Estimates, from a fitted model

Columns: ML-estimated modulus of elasticity [gigapascals]; ML-estimated volume per atom [Å³ per atom]; ML-estimated polycrystalline bulk modulus [gigapascals]; ML-estimated melting point T_m [K]
MnN0.679Sn0.291: 170 12.12 106 1405
Ta0.63V0.37C: 503 10.43 318 3290
rhombohedral B0.2Hg0.8 (R-3m, No. 166): 27.8 20.8 41.4 491
CsCl0.7I0.3O4: 15.7 19.71 15.3 558
Li2S0.88Se0.12: 74 15.82 39.7 1550
Ni0.33Fe0.67: 146 12.04 118 1486
Er0.667Yb0.667Lu0.667SiGeO7: 186 12.55 150 2105
hexagonal Ti0.98S0.02 (P6/mmm, No. 191): 144 17.32 113 1857
B4P2Mo: 410 10.16 206 2102
Ta0.8Ti0.2C0.94: 516 10.88 327 3805
TiC0.27N0.73: 471 9.76 287 3236
Ti0.7Zr0.3B2: 554 9.06 242 3401
Al0.952Ni0.048: 108 16.68 82 928
Dy2Ni0.485Rh1.455Cd: 95 20.3 96 1323
Ti0.65Mo0.0011Ta0.1089V0.24C: 472 10.19 258 2925
Li6Pd16Si7: 120 13.32 143 1408
orthorhombic Mn2B2Ir (Cmmm, No. 65): 288 9.90 216 1754
MnMo2O5: 160 11.46 147 1626
Pt3.2Ru0.8: 249 14.77 274 1772
Cu2Ga0.09Ge0.91Se3: 55 21.7 47.6 991
Ta0.4214V0.21Nb0.0086Ti0.36C: 503 10.49 283 3047
TaFe2Cd0.3Si0.7: 294 13.18 216 1823
ONbV: 288 12.46 226 2094
Tb2C2.0622N0.8838: 180 14.85 130 2096